Estimates from a network trained on simulations (not calculations).

[ML-r²SCAN+rVV10] MoGaTe₂ in Pnnm, orthorhombic: bulk modulus B_0 = 38 GPa
[ML-DFT (r2SCAN)] Rh₅As₃ in Pbam, orthorhombic: bulk modulus B_0 = 192 GPa
[ML-DFT (r2SCAN)] Rh₁₂Ir₃Ni₅Sr₁₀ in P3̄1m, trigonal: bulk modulus B_0 = 95 GPa
[ML-DFT (r2SCAN)] In7RhW12O48 in P1: bulk modulus B_0 = 30 GPa
[ML-DFT (r2SCAN)] YCsO₂ in Fd3̄m, cubic: bulk modulus B_0 = 88 GPa
[ML-r²SCAN+U] MoNi₂Ho₄CaO₉ in I4/m, tetragonal: bulk modulus B_0 = 154 GPa
[ML-DFT (r2SCAN)] PtCoS₂ in Pmna, orthorhombic: bulk modulus B_0 = 116 GPa
[ML-DFT (PBEsol)] Hf₆TlK₂N₉ in P3̄1m, trigonal: bulk modulus B_0 = 139 GPa